Estimates, from a fitted model

For each compound: ML-estimated band gap [eV]; ML-estimated Debye temperature Θ_D [K]; ML-estimated static dielectric constant; ML-estimated incompressibility [GPa]; ML-estimated mean atomic volume [Å³]
Co3PO4F3 is 4.24, 458, 7.2, 100, 11.43
Sb0.95Bi0.05I3 is 2.05, 109, 11.8, 10, 42.1
Ba2Hg0.05Ag0.95Si3 is 0.23, 272, 22.2, 50, 26.6
Zn0.8Cu0.2CrO4 is 1.86, 400, 9.0, 69, 12.89
Sr4Bi3S8I is 1.32, 225, 38.4, 43, 27.1
BN0.99S0.01 is 5.95, 1651, 6.3, 290, 6.95
Ag2MgGeS4 is 2.73, 247, 7.9, 58, 22.1
Ga0.26Al0.74N is 5.16, 829, 9.1, 200, 10.69